| compound | space group | system | theory | ionization energy [eV] |
|---|---|---|---|---|
| double perovskite La2MgTiO6(010) | - | - | ML-r2SCAN+U | 6.2 |
| RbNaLaTaO5(201) | P4/nmm | - | ML-r²SCAN | 4.6 |
| Fe3CrO6(112) | I-4m2 | - | ML-r2SCAN+D4 | 5.5 |
| GaCl3 | Cmcm | (110) surface | ML-r²SCAN | 8.1 |
| KLuMo2O8(001) | C2/c | - | ML-r²SCAN | 7.4 |
| In2TeS4(101) | I4/m | - | ML-r2SCAN+rVV10 | 6.1 |
| Hg2CS3(100) | C2/c | - | ML-r2SCAN+rVV10 | 5.8 |
| BiScO3(201) | Pcca | - | ML-r²SCAN | 5.8 |
| Na3AsO3S | R3c | (11-23) surface | ML-r²SCAN | 5.0 |
| SrMgO2(110) | P4/mmm | - | ML-r²SCAN | 3.8 |
| SrHfS3(001) | Pmc2_1 | - | ML-r2SCAN+rVV10 | 6.1 |
| AgGaTeSe(010) | Cc | - | ML-r²SCAN | 5.6 |
| Fe2LaN3(20-1) | Pm | - | ML-r²SCAN | 3.5 |
| ordered Sc0.4Ga0.6N(110) | Pm | - | ML-r²SCAN | 4.8 |
| FrYW2O8 | C2/c | (11-2) surface | ML-r²SCAN | 6.9 |
| Al2SiS(110) | I-42d | - | ML-r2SCAN+rVV10 | 5.3 |